Within ML-r2SCAN+rVV10, a tetragonal CaHI (001)/L21 Co2MnAl (110) stack (remark: this method failed a lab check) is found to have a work of separation (WoS) of 0.56 J/m². a cubic CaTe (100)/rhombohedral NaScO2 (10-14) stack was studied in ML-r2SCAN+rVV10 (remark: this method failed a lab check), where its work of separation (WoS) equals 0.50 J/m².